None of the values below was calculated or measured; each is a machine-learned estimate of what the named method would yield. Some random noise has been added.

Note on the Se-on-Si substitution placed at the Zr₂Si (relaxed from COD 2310931)-on-Si(111) interface (remark: an idealized interface): segregation energy (negative when the best interface site is more stable than a site inside the semiconductor) with ML-r²SCAN is -2.5 eV.
For reference, the ML-r²SCAN segregation energy (final minus initial energy as the dopant leaves the semiconductor interior for the best interface site) for the Zn_i defect at the interface of V₃Ge (relaxed from COD 1538974) on Si(110) (remark: an idealized interface) is -2.3 eV.
ML-r²SCAN+rVV10 predicts the relaxed film-substrate work of separation for a film of Al(111) on HfO₂(101) (tetragonal zirconia type) with 6.7e14 atoms/cm² of Ti at the interface (remark: this method failed a lab check: a work of adhesion's change between two substrates) to be 2.03 J/m2.
Entry for Li on Si's site next to interstitial Na in diamond cubic Si (Fd-3m): ML-HSE06 pairing energy (neutral defects, energy released on pairing) = 2.0 eV.
The table lists the ML-r²SCAN separation energy per unit area (after relaxation, impurity kept on the side that minimizes the energy) for the Sn(100)/FeB-type TiSi(001) boundary decorated with 1.4e15 B atoms per square centimetre (remark: not checked against measurements) as 0.91 J/m2.
For the dopant segregation energy of the Li interstitial at the plane of contact between WNi₄ (relaxed from COD 1523560) and Si(111) (remark: an idealized interface), ML-r²SCAN yields about -0.4 eV.
The table lists the ML-r²SCAN segregation energy for a substitutional Bi atom at the plane of contact between RuO₂ and Si(110) (remark: an idealized interface) as -1.0 eV.
If you need the interface segregation energy (lowest-energy interface site minus semiconductor bulk site) for the As-on-Ge substitution placed at the Ru₂Si-on-Ge(111) interface (remark: an idealized interface), ML-r²SCAN gives -1.0 eV.
The ML-HSE06 number for the binding energy (positive if they attract) (between neutral defects) of Si-site Zr paired with a Hf-site vacancy (ZrSi–VHf) in zircon-type hafnium orthosilicate is 2.9 eV.
In the ML-r²SCAN description of Bi on the Si sublattice in the interfacial region of IrGa/SiGe(110) (remark: an idealized interface), the segregation energy per dopant atom is about -1.2 eV.
The short answer is that the ML-HSE06 binding energy (positive if they attract) (between neutral defects) for Au on Y's site next to interstitial Au in cubic Y2O3 (Ia-3) is 3.3 eV.
If you need the Eb for neutral defects (positive = bound) for a complex of antimony on the silicon site and nitrogen on the germanium site (Sb_Si–N_Ge) in zinc blende Si0.5Ge0.5 (an ordered alloy), ML-HSE06 gives 2.02 eV.
Note that the ML-HSE06 binding energy Eb (> 0 is attractive) for neutral defects for a defect pair of Cl incorporated on the O sublattice and an Ag interstitial defect in rutile TiO2 (#136) is -0.1 eV.
With the ML-r²SCAN functional, the interfacial dopant segregation energy for one Mo atom in an interstitial position at the boundary between SiGe(100) and a film of Sr₅Ge₃ (remark: an idealized interface) works out to about -1.18 eV.
Estimated pair binding energy (neutral defects, positive if bound) for a vacancy of Si next to Y on Ge's site in zinc-blende SiGe (F-43m, an ordered alloy) (ML-HSE06): 3.0 eV.
